According to ML-r2SCAN+rVV10, single-layer bismuth selenide supported on 1T-TaSe<sub>2</sub> has a unrelaxed work of separation of 0.26 J/m². At the ML-r2SCAN+rVV10 level, single-layer zirconium trisulfide supported on tantalum disulfide shows a unrelaxed work of separation of 0.28 J/m². At the ML-r2SCAN+rVV10 level, single-layer tin selenide supported on rhenium(0001) shows a unrelaxed work of separation of 2.65 J/m². According to ML-r2SCAN+rVV10, single-layer tin monoxide supported on indium(001) has a unrelaxed work of separation of 0.34 J/m². According to ML-r2SCAN+rVV10, monolayer SnS2 on Mo(111) has a unrelaxed work of separation of 7.90 J/m². At the ML-r2SCAN+rVV10 level, single-layer gallium(II) sulfide supported on tin(100) shows a unrelaxed work of separation of 0.30 J/m². At the ML-r2SCAN+rVV10 level, single-layer hafnium disulfide supported on antimony(01-12) shows a unrelaxed work of separation of 0.34 J/m². At the ML-r2SCAN+rVV10 level, single-layer gallium(II) sulfide supported on iridium(100) shows a unrelaxed work of separation of 1.44 J/m². At the ML-r2SCAN+rVV10 level, single-layer palladium disulfide supported on copper(111) shows a unrelaxed work of separation of 1.29 J/m². At the ML-r2SCAN+rVV10 level, single-layer platinum ditelluride supported on cobalt disilicide (110) shows a unrelaxed work of separation of 1.15 J/m². At the ML-r2SCAN+rVV10 level, single-layer platinum diselenide supported on CuZn(110) shows a unrelaxed work of separation of 0.92 J/m². According to ML-r2SCAN+rVV10, single-layer h-BN supported on yttrium(0001) has a unrelaxed work of separation of 1.12 J/m². According to ML-r2SCAN+rVV10, single-layer gallium selenide supported on Ta<sub>2</sub>Se has a unrelaxed work of separation of 0.28 J/m². According to ML-r2SCAN+rVV10, single-layer phosphorene supported on palladium(111) has a unrelaxed work of separation of 2.81 J/m². At the ML-r2SCAN+rVV10 level, single-layer tungsten diselenide supported on Ti<sub>2</sub>CCl<sub>2</sub> shows a unrelaxed work of separation of 0.29 J/m². According to ML-r2SCAN+rVV10, monolayer WSi2N4 on RuO2(110) has a unrelaxed work of separation of 0.41 J/m². At the ML-r2SCAN+rVV10 level, monolayer MoSi2N4 on Td-WTe2 shows a unrelaxed work of separation of 0.26 J/m². At the ML-r2SCAN+rVV10 level, single-layer platinum disulfide supported on tantalum carbide (100) shows a unrelaxed work of separation of 1.27 J/m². At the ML-r2SCAN+rVV10 level, monolayer PdS2 on RuAl(110) shows a unrelaxed work of separation of 2.84 J/m². At the ML-r2SCAN+rVV10 level, single-layer zirconium diselenide supported on Td-MoTe<sub>2</sub> shows a unrelaxed work of separation of 0.27 J/m². At the ML-r2SCAN+rVV10 level, single-layer palladium diselenide supported on copper(110) shows a unrelaxed work of separation of 1.90 J/m². According to ML-r2SCAN+rVV10, single-layer bismuth telluride supported on titanium diselenide has a unrelaxed work of separation of 0.25 J/m². According to ML-r2SCAN+rVV10, single-layer titanium trisulfide supported on hafnium(0001) has a unrelaxed work of separation of 6.54 J/m². At the ML-r2SCAN+rVV10 level, monolayer α-In2Se3 (tetrahedral In down) on W(100) shows a unrelaxed work of separation of 5.56 J/m².